These calculated values have been blurred a little, so none is exact.

When vacancy-mediated Bi diffusion on the Si sublattice in Si (1- charge state, unpaired electrons: 2) (remark: If the spin changes on the way, to 0 unpaired electrons, the barrier in r2SCAN could be as low as 1.65 eV; If the spin changes on the way, to 0 unpaired electrons, the barrier in HSE06 could be as low as 1.52 eV) is treated with approximate r²SCAN, the migration barrier (in all three dimensions) is about 2.00 eV.
When Ga_{i} diffusion in Si (1+ charge state) is treated with approximate r²SCAN, the migration barrier (in all three dimensions) is 1.0 eV.
Within the approximate HSE06 approximation, the migration barrier (in all three dimensions) for Ag migration by the interstitial mechanism in GaP (F-43m, zinc-blende, charge +1) takes the value about 0.6 eV.
Applied to Hf_{i} diffusion in gallium nitride (GaN) (4+ charge state) (remark: In r2SCAN a form with the displaced host atom further from the guest, or the host further rearranged, lies up to 0.2 eV below the lowest compact form), approximate r²SCAN gives the migration barrier (within the (0 0 1) plane) as 1.3 eV.
Estimated migration barrier (in all three dimensions) for Ni_{i} diffusion in bixbyite Y2O3 (Ia-3, neutral charge state) (approximate HSE06): about 1.46 eV.
Approximate r²SCAN predicts the migration barrier (along [0 1 0]) for Cl_{i} diffusion in β-Ga2O3 (C2/m, 1+ charge state) to be about 0.7 eV.
Next is vacancy-mediated Ru diffusion on the Ta sublattice in WC-type TaN (P-6m2) (remark: 2 of the search's elastic bands or relaxations gave no result, which could hide a lower path), where approximate r²SCAN puts the migration barrier (within the (0 0 1) plane) at 4.0 eV.
The approximate r²SCAN result for the migration barrier (within the (0 0 1) plane) of S migration by the vacancy mechanism in SnO (P4/nmm, tetragonal, on O's site, paired with a vacancy of O, charge +2) is 0.7 eV.
For Pt_{i} diffusion in aluminum nitride (AlN) (neutral charge state), the migration barrier (within the (0 0 1) plane) at the approximate HSE06 level of theory is 1.87 eV.
Our approximate r²SCAN estimate of the migration barrier (in all three dimensions) for F_{i} diffusion in magnesium oxide (MgO) (1- charge state) is 0.37 eV.
We consider Ti_{i} diffusion in cadmium telluride (CdTe) (2+ charge state, unpaired electrons: 2), for which the approximate r²SCAN migration barrier (in all three dimensions) is about 1.0 eV.
For vacancy-mediated N diffusion on the P sublattice in indium phosphide (InP) (1- charge state), we find the approximate r²SCAN migration barrier (in all three dimensions) to be 2.11 eV.
Within the approximate HSE06 approximation, the migration barrier (within the (0 0 1) plane) for Cu migration by the interstitial mechanism in WSe2 (P63/mmc, bulk 2H, charge +1) takes the value 0.40 eV.
Approximate r²SCAN | He migration by the interstitial mechanism in SnO (P4/nmm, tetragonal, charge 0) | migration barrier (within the (0 0 1) plane) | 0.37 eV
The approximate HSE06 migration barrier (in all three dimensions) for B migration by the vacancy mechanism in Sc2O3 (Ia-3, bixbyite, on Sc's site, paired with a vacancy of Sc, charge -3) is 2.58 eV.
In the approximate r²SCAN description of N_{i} diffusion in α-quartz SiO2 (P3221, 1- charge state) (remark: The lowest form's or the saddle's largest moves, in the smaller cell and then in HSE06, add up to over 0.8 Å, so HSE06's value is less sure), the migration barrier (in all three dimensions) is about 1.0 eV.
Evaluating the migration barrier (in all three dimensions) for Co_{i} diffusion in 3C-SiC (F-43m, neutral charge state, unpaired electrons: 1) with approximate HSE06 gives 2.5 eV.
Q: What is the approximate HSE06 migration barrier (within the (0 0 1) plane) for Fe_{i} diffusion in hexagonal La2O3 (P-3m1, 1+ charge state, unpaired electrons: 3)? A: about 0.85 eV.
